compound, symmetry, theory, interband part of Im ε(ω) at a photon energy of 0.75 eV
Ba2Sr6Ca3, No. 71, ML-r2SCAN, 39